Machine-learning estimates, not calculations

When ZnS(100) (F-43m) on an AgAuF4(100) (I4/mcm) substrate is calculated with ML-r2SCAN+rVV10, the work of separation W_sep is 0.73 J/m².
When Al2O3(100) (β-gallia structure) covered by Al3Sc(111) is calculated with ML-r2SCAN+rVV10 (remark: this method failed a lab check: a work of adhesion's change between two substrates), the work of separation W_sep is 0.45 J/m².
When Au(110) (Fm-3m) on a TbHg(110) (Pm-3m) substrate is calculated with ML-r2SCAN+rVV10, the work of separation W_sep is 2.86 J/m².
When Al(111) (Fm-3m) on a HfSiS(001) (P4/nmm) substrate is calculated with ML-r2SCAN+rVV10, the work of separation W_sep is 0.6 J/m².
When HoTe(100) (Fm-3m) on a PtSn(10-11) (P63/mmc) substrate is calculated with ML-r2SCAN+rVV10, the work of separation W_sep is 2.01 J/m².
We ran ML-r2SCAN+rVV10 on BaNbO3(100) (Pm-3m) on a Ta2AlC(0001) (P63/mmc) substrate and found that its work of separation W_sep is 2.8 J/m².
We ran ML-r2SCAN+rVV10 on NbB2(10-11) (P6/mmm) on a BaGeF6(01-12) (R-3m) substrate (remark: this method failed a lab check: work of separation) and found that its work of separation W_sep is 0.66 J/m².
We ran ML-r2SCAN+rVV10 on R32 Ni3S2(21-31) on P63/mcm Zr5Al3C(10-11) and found that its work of separation W_sep is 2.96 J/m².
When La2O2Se(0001) (P-3m1) on a BaZrO3(100) (Pm-3m) substrate is calculated with ML-r2SCAN+rVV10, the work of separation W_sep is 1.27 J/m².
When MgTa2O6(101) (P42/mnm) on a ZnWO4(010) (P2/c) substrate is calculated with ML-r2SCAN+rVV10, the work of separation W_sep is 0.89 J/m².
When Pm-3m CuAu3(100) on Pnma ZrPtGe(101) is calculated with ML-r2SCAN+rVV10, the work of separation W_sep is 3.02 J/m².
When Ti5Si3(0001) (P63/mcm) on a Nb(111) (Im-3m) substrate is calculated with ML-r2SCAN+rVV10, the work of separation W_sep is 4.07 J/m².
We ran ML-r2SCAN+rVV10 on NiSb2(010) (Pnnm) on a ZnSe(100) (F-43m) substrate (remark: this method failed a lab check: work of separation) and found that its work of separation W_sep is 0.5 J/m².
When P-42m AgIn5Se8(001) on P4/nmm BiOCl(001) is calculated with ML-r2SCAN+rVV10, the work of separation W_sep is 0.18 J/m².
When CoAl(110) (Pm-3m) on a ZnAs(001) (Pbca) substrate is calculated with ML-r2SCAN+rVV10 (remark: this method failed a lab check: work of separation), the work of separation W_sep is 1.91 J/m².
When BaAg5(10-10) (P6/mmm) on a MgGeP2(001) (I-42d) substrate is calculated with ML-r2SCAN+rVV10 (remark: this method failed a lab check: work of separation), the work of separation W_sep is 1.72 J/m².